Estimates, from a fitted model

Table. ML-estimated Debye temperature [K].
PdAl2, 360
Y0.14La0.86, 150
Ir2Sm3, 180
PrTe2Pd2C, 200
RhMnSb3, 230
Co4LaP12, 610
Ta3In, 210
ZrSiRh, 400
Co3Ge9O36C, 310
AlLaSb2, 250
HoSi3Pd, 370
Pb0.7Sn0.4S0.6Te0.3, 180
Fe71Ge29, 380
Mg13Se, 370
Ta4Sr6Si43, 450
Lu0.8Sc0.2MnSi, 360
P63mc LiCaTe, 270
Cu2GdGe3, 320
La0.94Er0.06, 150
RhLa3, 140
MoAg3O3F3, 170
P0.94Si0.06, 340
ZrNiTiTaNb, 270
P63/mmc Ta2V1.49Si2.51, 460